ML estimates for materials that may not exist (not first-principles results)

ZnIn4Ge4Si5As6 [No. 9] / ML-r²SCAN / clamped-ion permittivity ε_∞ computed with the r2SCAN functional 13.7
Ga2SiTe [No. 122] / ML-r²SCAN / clamped-ion permittivity ε_∞ computed with the r2SCAN functional 12.2
Ba6Si2GeS12 [No. 8] / ML-r²SCAN and r²SCAN+rVV10 / electronic dielectric constant 4.61
TmInMoPbO6 [No. 2] / ML-HSE / electronic dielectric constant 5.47